According to an ML model of a dielectric-dependent hybrid with spin–orbit coupling, β-Al1.25In0.25Ga0.5O3/β-Al0.75Ga1.25O3 on β-Al0.25In0.25Ga1.5O3(−201) (remark: this method failed a lab check) has a hole barrier from the first layer into the second of -0.05 eV.
At the ML model of a dielectric-dependent hybrid with spin–orbit coupling level, a BiIn₀.₅Sc₀.₅O₃/Sr₀.₅Ba₀.₅TiO₃ heterostructure on PbHf₀.₇₅Ti₀.₂₅O₃(001) (remark: this method failed a lab check) shows a hole barrier from the first layer into the second of 0.41 eV.
At the ML model of a dielectric-dependent hybrid with spin–orbit coupling level, a SrTi₀.₇₅Hf₀.₂₅O₃/PbTiO₃ heterostructure on BaZrO₃(001) (remark: this method failed a lab check) shows a hole barrier from the first layer into the second of -0.69 eV.
According to an ML model of a dielectric-dependent hybrid with spin–orbit coupling, KNbO3/Sr0.5Ca0.5HfO3 on KNb0.5Sb0.5O3(001) (remark: this method failed a lab check) has a hole barrier from the first layer into the second of 0.43 eV.
At the ML model of a dielectric-dependent hybrid with spin–orbit coupling level, a β-Sc₂O₃/β-Ga₁.₅Al₀.₅O₃ heterostructure on β-Al₀.₂₅Ga₁.₇₅O₃(010) (remark: this method failed a lab check) shows a hole barrier from the first layer into the second of 0.04 eV.
At the ML model of a dielectric-dependent hybrid with spin–orbit coupling level, Ca0.5Pb0.5SnO3/LaAl0.25Lu0.75O3 on AcScO3(001) (remark: this method failed a lab check) shows a hole barrier from the first layer into the second of 0.15 eV.
According to an ML model of a dielectric-dependent hybrid with spin–orbit coupling, NaTaO3/LaAlO3 on NdGaO3(001) (remark: this method failed a lab check) has a hole barrier from the first layer into the second of -0.34 eV.
According to an ML model of a dielectric-dependent hybrid with spin–orbit coupling, a β-Al₀.₅In₀.₂₅Ga₁.₂₅O₃/β-Al₁.₂₅In₀.₅Ga₀.₂₅O₃ heterostructure on β-Al₁.₂₅Ga₀.₇₅O₃(010) (remark: this method failed a lab check) has a hole barrier from the first layer into the second of 0.24 eV.